Machine-learning estimates, not calculations

{"compound": "Pt3Ge(101) [I4/mcm]/BaMoO3(100) [Pm-3m]", "method": "ML-r²SCAN+rVV10", "work of separation [J/m²]": 1.75}
{"compound": "TiAl3(112) [I4/mmm]/Mn2Au(110) [I4/mmm]", "method": "ML-r²SCAN+rVV10", "work of separation [J/m²]": 3.09}
{"compound": "NbN(100) [Fm-3m]/FeNi(001) [P4/mmm]", "method": "ML-r²SCAN+rVV10", "work of separation [J/m²]": 2.93}
{"compound": "Ag2BaGeS4(001) [I-42m]/ZnAl2S4(100) [Fd-3m]", "method": "ML-r²SCAN+rVV10", "work of separation [J/m²]": 0.95}
{"compound": "GdScO3(110) [Pnma]/SiO2(10-10) [P3_221]", "method": "ML-r²SCAN+rVV10", "work of separation [J/m²]": 2.48}
{"compound": "Cmcm ZrTe5(010) on Pnma BaH2(001)", "method": "ML-r²SCAN+rVV10", "remark": "this method failed a lab check: work of separation", "work of separation [J/m²]": 0.36}
{"compound": "Cmcm ScGe(111) on P63/mmc Ta2GaC(0001)", "method": "ML-r²SCAN+rVV10", "work of separation [J/m²]": 3.71}
{"compound": "Nb2Se3(10-1) [P2_1/m]/MgRh2O4(110) [Fd-3m]", "method": "ML-r²SCAN+rVV10", "remark": "this method failed a lab check: work of separation", "work of separation [J/m²]": 1.42}
{"compound": "Zr2Si(001) [I4/mcm]/CuCrO2(1-102) [R-3m]", "method": "ML-r²SCAN+rVV10", "remark": "this method failed a lab check: work of separation", "work of separation [J/m²]": 2.77}
{"compound": "Al(100) [Fm-3m]/AgTaF6(001) [P4_2/mcm]", "method": "ML-r²SCAN+rVV10", "remark": "this method failed a lab check: work of separation", "work of separation [J/m²]": 0.85}
{"compound": "P-3m1 PtSe2(0001) on Fm-3m NdTe(100)", "method": "ML-r²SCAN+rVV10", "work of separation [J/m²]": 0.93}
{"compound": "GeSb2Te4(0001) [R-3m]/Dy2O2Te(103) [I4/mmm]", "method": "ML-r²SCAN+rVV10", "work of separation [J/m²]": 0.32}